Estimates from a network trained on simulations for real and hypothetical materials (not calculations).

At the ML-r²SCAN level, Zn16Si8O31Te (space group P1) shows a formation energy of -2.18 eV/atom.

According to ML-r²SCAN, Pd6Sn2B (space group P4/mmm) has a formation energy of -0.36 eV/atom.

According to ML-r2SCAN+U, RhIrFe3Mn2O10 (space group Pnma, No. 62) has a formation energy of -1.55 eV/atom.

At the ML-HSE06 level, ZrSn2O6 (space group Pnnm, No. 58) shows a formation energy of -2.27 eV/atom.

According to ML-r²SCAN, TiGaF7 (space group P1, No. 1) has a formation energy of -3.29 eV/atom.

According to ML-r2SCAN+U, PbAg2Fe3Cr6O22 (space group Pm-3n, No. 223) has a formation energy of -1.60 eV/atom.

At the ML-r²SCAN level, MgNaKTe2 (space group I-4m2, No. 119) shows a formation energy of -1.17 eV/atom.

According to ML-r²SCAN, Al4Rh3Pt (space group P4/mmm, No. 123) has a formation energy of -1.12 eV/atom.

According to ML-r²SCAN, Pt28Ag6Ni3Ga3 (space group P4/mmm, No. 123) has a formation energy of -0.18 eV/atom.

At the ML-r2SCAN+rVV10 level, BiIn3Mg (space group I4mm, No. 107) shows a formation energy of 0.00 eV/atom.

At the ML-r2SCAN+rVV10 level, Y16Sb6Te7P2S (space group R-3m, No. 166) shows a formation energy of -1.63 eV/atom.

According to ML-r²SCAN, Ga5Mn3Ca7C3 (space group Cm, No. 8) has a formation energy of -0.32 eV/atom.

According to ML-r²SCAN, RuSeS (space group P213, No. 198) has a formation energy of -0.63 eV/atom.

At the ML-r²SCAN level, AlTi4Sb2 (space group P63/mmc, No. 194) shows a formation energy of -0.50 eV/atom.

At the ML-r²SCAN level, PtInMg6Eu3Sr3 (space group R-3m, No. 166) shows a formation energy of -0.28 eV/atom.

At the ML-r2SCAN+U+rVV10 level, BaSc2P4O14 (space group P-1, No. 2) shows a formation energy of -3.06 eV/atom.